## amorphous As85Ta15 oxide
ML-r²SCAN results
remark: a learned potential made the glass
formation energy: -1.99 eV/atom

## film of Mo(110) on diamond-type C(111)
ML-r2SCAN+rVV10 with HSE06 band edges results
electron barrier: 4.06 eV

## AsRhSe (P213)
ML-r²SCAN results
electronic permittivity: 18.9

## CoNiO6Ti2 (C2/c), (100)-oriented surface
an ML model of the study of adsorption in HSE06+D4 (starting from r2SCAN's structures) results
adsorption energy of H by HSE06+D4: 0.18 eV

## MgTaO3 (Pm-3m), neutral O vacancy, O-rich
ML-r²SCAN results
formation energy: 5.28 eV

## P-31m Ta2N(10-10) deposited on P21/c HfO2(111)
ML-r2SCAN+rVV10 with HSE06 band edges results
remark: this method failed a lab check
electron barrier: 1.39 eV

## BO4TmZn (Pnma), zinc vacancy (V_Zn) diffusion, ion charge: 2, path: the easiest
ML-r2SCAN on a learned potential's paths results
migration barrier: 0.75 eV

## 41HfO2-37BaO-22ZrO2 glass (mol%)
ML-r²SCAN results
remark: a learned potential made the glass
static dielectric constant: 16.6